AlNaF4 (P4/mmm, #123) by ML-DFT-r2SCAN => hole eff. mass 4.1 m₀
NaAlSi3Bi4O14 (P-1, #2) by ML-DFT-r2SCAN => hole eff. mass 2.97 m₀
Li4Mn6CuNiO16 (Cm) by ML-r2SCAN+U => hole eff. mass 7.0 m₀
WAl15O24 (R32, #155) by ML-DFT-r2SCAN => hole eff. mass 20.9 m₀
Ga6Cd4O12Te (I-43m, #217) by ML-DFT-r2SCAN => hole eff. mass 13.0 m₀
Bi2C3H6Cl4 (P-1, #2) by ML-r2SCAN+rVV10 => hole eff. mass 2.06 m₀
AgCMo2O8 (C2/m, #12) by ML-r2SCAN+rVV10, averaged at 300 K => average hole effective mass 3.3 m₀
Mn7H7NO6Sr (P-1, #2) by ML-r2SCAN+rVV10 => hole eff. mass 10.9 m₀
CsYZn2CdCl14 (Pc) by ML-r2SCAN+rVV10 => hole eff. mass 9.5 m₀
HgSn8Li7Na8Br32 (P1, #1) by ML-r2SCAN+rVV10 => hole eff. mass 3.3 m₀
(CS2)(S12) (R-3m) by ML-r2SCAN+rVV10 => hole eff. mass 3.15 m₀
PtRb2I4Br2 (I4/mmm, #139) by ML-r2SCAN+rVV10 => hole eff. mass 0.87 m₀
C14H19CrNO2S2 (P-1) by ML-r2SCAN+rVV10 => hole eff. mass 24.1 m₀
RbSnBrCl2 (P21/c) by ML-r2SCAN+rVV10 => hole eff. mass 0.98 m₀
ordered Cs0.5Rb0.5HgF3 (Pm-3m, #221) by ML-DFT-r2SCAN => hole eff. mass 0.91 m₀
ordered BaAgSb0.5P0.5 (P-6m2, #187) by ML-r2SCAN+rVV10 => hole eff. mass 0.183 m₀